# Values estimated by a neural network

ML-r²SCAN predicts that the interface between largely disordered Al₃Hf and a-HfSiO₄ (remark: a learned potential made the glass; this method failed a lab check) has an effective work function of 3.88 eV.
ML-r²SCAN gives the interface between Ba₃Ca and a-SiO₂ (remark: a learned potential made the glass; this method failed a lab check) an effective work function of 2.84 eV.
ML-r²SCAN gives the interface between Co₃Al and a-SiO₂ (remark: a learned potential made the glass; this method failed a lab check) an effective work function of 4.11 eV.
ML-r²SCAN predicts that the interface between crystalline RuZn and a-Al₂O₃, interfacial oxygen 7 nm⁻² (remark: a learned potential made the glass; this method failed a lab check) has an effective work function of 5.64 eV.